## KNa2Cd2H7 in I4/mmm
ML-r2SCAN+rVV10 results
hole mass (in the ab plane): 0.7 m_e

## Sr3CrSi2O8 in P-3m1
ML-r2SCAN+U results
hole mass (in the ab plane): 8 m_e

## Tl2Mn(CO3)2 in R-3m
ML-r2SCAN+rVV10 results
hole mass (in the ab plane): 4 m_e

## rhombohedral YOCl
ML-r2SCAN+rVV10 results
hole mass (in the ab plane): 2.4 m_e

## Bi<sub>2</sub>SO<sub>6</sub> in P4<sub>2</sub>/mnm
ML-r²SCAN results
hole mass (in the ab plane): 0.9 m_e

## La<sub>2</sub>H<sub>2</sub>I<sub>3</sub>Cl in P3m1
ML-r2SCAN+rVV10 results
hole mass (in the ab plane): 2.1 m_e

## MgLaAsTe in R3m
ML-r2SCAN+rVV10 results
hole mass (in the ab plane): 0.8 m_e

## HgBa2S3 in P-3m1
ML-r2SCAN+rVV10 results
hole mass (in the ab plane): 1.5 m_e

## Sr<sub>2</sub>SF<sub>2</sub> in P-3m1
ML-r²SCAN results
hole mass (in the ab plane): 1.4 m_e

## CuInTlAl<sub>2</sub>Cl<sub>9</sub> in P4mm
ML-r2SCAN+rVV10 results
hole mass (in the ab plane): 14 m_e

## Rb2ThI2Cl4 in I4/mmm
ML-r2SCAN+rVV10 results
hole mass (in the ab plane): 2.7 m_e

## In<sub>5</sub>Tl<sub>5</sub>Cs<sub>2</sub>Te<sub>16</sub> in P31m
ML-r2SCAN+rVV10 results
hole mass (in the ab plane): 1.1 m_e